## glassy Zr67Ag18S15
ML-r2SCAN+rVV10 results
remark: a learned potential made the glass
tensile modulus: 83 GPa

## orthorhombic Sr2PN3 [Cmce, #64], (010) surface plane, from the bulk band edges
ML-DFT-HSE06 results
ionization potential (IP): 2.4 eV

## ZnSiN2(100) (Pna21)/ZrOS(110) (P213) heterojunction
ML-r2SCAN+rVV10 with HSE06 band edges results
valence band lineup (film measured from the substrate): -0.1 eV

## monoclinic Hg11Cs12SiSb12Se36 [Cm, #8], (001) surface plane
ML-DFT-r2SCAN results
γ_surf: 0.2 J/m²

## triclinic Na2CsBSe3 [P-1, #2]
ML-r2SCAN+rVV10 results
estimated VBM–CBM gap: 2.6 eV

## tetragonal Au4Zn [I4/m, #87], (100) surface plane
ML-DFT-r2SCAN results
workfunction: 4.8 eV

## Mg2PbSiP4 [I-4], interstitial Pb
ML-DFT-HSE06 results
remark: further charges may be stable
(0/+1) charge transition level above the VBM: 1.3 eV

## orthorhombic VMnCs2Te4 [Fddd, #70], Cs vacancy migration, ion charge: 1, path: the easiest
ML-HSE06 on a learned potential's paths results
diffusion barrier: 0.4 eV

## La4Ge3Ru9 [Cm], (210) surface
ML-DFT-r2SCAN results
workfunction: 3.4 eV

## BiZn24V15O64 [Cm], (010) surface, from the bulk band edges
ML-DFT-r2SCAN results
ionization potential (IP): 7.4 eV

## rhombohedral Al4CdAs4S [R3m, #160]
ML-DFT-r2SCAN results
isotopically pure average lattice thermal conductivity at room temperature (r2SCAN, BTE): 20 W/m-K

## SrF2(111) (Fm-3m)/MnF2(100) (P42/mnm) heterojunction
ML-r2SCAN+rVV10 with HSE06 band edges results
valence band lineup (film measured from the substrate): -3.1 eV

## orthorhombic Mg2Gd2O5 [Pnnm, #58], O_i defect
ML-r2SCAN+rVV10 with HSE06 band edges results
remark: further charges may be stable
(-1/0) charge transition level above the VBM: 1.9 eV

## rhombohedral Zn3BN3 [R3c, #161], neutral V_N defect, N-rich conditions
ML-DFT-r2SCAN results
defect formation energy: 1.8 eV

## Zn0.6875Hg0.3125S/Ge on Si(001)
ML-HSE06 with spin–orbit coupling results
remark: this method failed a lab check
valence band lineup (first layer measured from the second layer): -1.7 eV

## amorphous Se50Zr42Si8 oxide
ML-r2SCAN+rVV10 results
remark: a learned potential made the glass
tensile modulus: 61 GPa